These calculated values have been blurred a little, so none is exact.

Checked the approximate DFT-HSE06 binding energy (positive if they attract) (between neutral defects) for P replacing Si paired with P replacing Si in zinc-blende Si0.5Ge0.5 (ordered arrangement of the alloy atoms) (remark: P_Si–P_Si can rearrange into a lower defect; P_Si(+1) can rearrange into a lower defect) and got -0.6 eV.
Next is B replacing Si paired with P replacing Si in zircon-type hafnium silicate, where approximate DFT-HSE06 puts the binding energy (positive if they attract) (between neutral defects) at 6.04 eV.
If approximate DFT-HSE06 is used for Ta on Sn's site next to interstitial H in rutile SnO2 (P42/mnm), the resulting binding energy (positive if they attract) (between neutral defects) is about -0.11 eV.
Question: For As replacing N paired with Zn replacing Ga in wurtzite gallium nitride (P63mc) (remark: As_N–Zn_Ga can rearrange into a lower defect), what is the binding energy (positive if they attract) (between neutral defects) in approximate DFT-HSE06? Answer: about 1.27 eV.
We consider an Y monovacancy paired with H in an interstitial position in cubic yttria, for which the approximate DFT-HSE06 binding energy (positive if they attract) (between neutral defects) is about 4.34 eV.
Approximate DFT-HSE06 puts the binding energy (positive if they attract) (between neutral defects) for S replacing N paired with Zn replacing Ga in hexagonal gallium nitride at 3.8 eV.
We report the approximate DFT-HSE06 binding energy (positive if they attract) (between neutral defects) for N replacing O paired with Si replacing Y in cubic yttria as about 3.42 eV.
For the binding energy (positive if they attract) (between neutral defects) for B on Mg's site next to Ti on Mg's site in MgO (Fm-3m) (remark: B_Mg–Ti_Mg can rearrange into a lower defect), the approximate DFT-HSE06 value is -0.1 eV.
Q: What is the approximate DFT-HSE06 binding energy (positive if they attract) (between neutral defects) for Sc replacing Hf paired with Cu in an interstitial position in m-hafnia? A: 5.35 eV.
This section concerns C replacing O paired with La replacing Al in alpha-aluminum oxide (R-3c), whose binding energy (positive if they attract) (between neutral defects) in approximate DFT-HSE06 is 0.92 eV.
Applied to a vacancy of Zn next to a vacancy of Zn in zinc-blende ZnSe (F-43m) (remark: v_Zn–v_Zn(0) can rearrange into a lower defect; the host may rearrange around v_Zn–v_Zn(0); v_Zn–v_Zn can rearrange into a lower defect), approximate DFT-HSE06 gives the binding energy (positive if they attract) (between neutral defects) as about 0.58 eV.
Note on a substitutional Sn atom paired with F in an interstitial position in diamond-cubic germanium: binding energy (positive if they attract) (between neutral defects) with approximate DFT-HSE06 is about 0.47 eV.
For In replacing Ga paired with H in an interstitial position in zinc-blende gallium arsenide, the approximate DFT-HSE06 binding energy (positive if they attract) (between neutral defects) is 0.11 eV.
For the binding energy (positive if they attract) (between neutral defects) of Al replacing Zn paired with S replacing O in wurtzite zinc oxide, approximate DFT-HSE06 yields about -0.7 eV.
Modelling N replacing O paired with Y replacing La in hexagonal lanthana with approximate DFT-HSE06, one finds that the binding energy (positive if they attract) (between neutral defects) is -0.35 eV.
